# Surrogate-model predictions for known or invented materials (not calculations)

Na3BiS4 in Pnma; ML-r²SCAN; ε_elec from r2SCAN 4.71
orthorhombic TiGeO4 in Pmn21, orthorhombic; ML-r²SCAN; electronic dielectric constant 5.45
LiGeTlO4 in I-4; ML-r²SCAN; electronic dielectric constant 3.70
monoclinic Fr2Cs9LiMn7O16 in C2, monoclinic; ML-HSE06; electronic dielectric constant 3.43
MgHfS3 in R-3; ML-r²SCAN; ε_elec from r2SCAN 6.64
rhombohedral GdIrH6 in R-3m, rhombohedral; ML-r²SCAN; electronic dielectric constant 7.00
mohite (dicopper tin trisulfide); ML-r2SCANh; electronic dielectric constant 10.9
Ca2Ga2S5 in P-3m1; ML-HSE06; electronic dielectric constant 4.90
monoclinic CsAuPSeS2 in C2/m, monoclinic; ML-HSE06; electronic dielectric constant 4.65
Hf2Ni2InBi in I-42d; ML-HSE06; electronic dielectric constant 19.7
tetragonal LiCu2PSe4 in I-4, tetragonal; ML-r2SCANh; electronic dielectric constant 7.86
monoclinic EuSnI4 in P2/c, monoclinic; ML-r²SCAN; ε_elec from r2SCAN 5.00
cubic Fr2PtH6 in Fm-3m, cubic; ML-r²SCAN; ε_elec from r2SCAN 2.85
monoclinic Mg3AlNiF13 in Pm, monoclinic; ML-r²SCAN; electronic dielectric constant 2.61
monoclinic chromous iodide in C2/m, monoclinic; ML-r2SCAN+U+rVV10 and HSE06; electronic dielectric constant 4.61
Ba5Ta2O9(O2) in C2/c; ML-r²SCAN; electronic dielectric constant 3.91